Estimates, from a fitted model

# ML-estimated phononic thermal conductivity [W/(m K)]; ML-estimated average volume per atom [Å³]
Zr5.95Cr0.833Bi0.017Te2.2 = 5.9, 21
ordered In0.8Ga0.2Sb = 6.0, 33
AlP0.9As0.1 = 36.1, 21
Fe1 Sb2 Se1 [Im-3] = 2.97, 22
Ag2 Cu2 S4 Sn1 = 0.69, 20
La0.89Fe4Bi7.212Sb4.808 = 0.91, 25
Ba1 Mo4 Pt2 = 4.39, 18.6
DyAg2Sn2 = 1.81, 23
As2 Ga2 Sr1 = 4.63, 24
Cu1 In1 Mo1 O1 = 4.49, 14.4
Mg2 Sn2 Yb1 = 2.68, 26
Nd0.85Hf3.2Fe0.8Sb12 = 1.17, 25
Nb2 Ni1 Se5 = 3.22, 20
Ta2 Te1 V1 = 8.4, 18.0
Ge3 O5 S4 = 4.96, 18.7
Cu2 Pb1 Te2 = 0.71, 24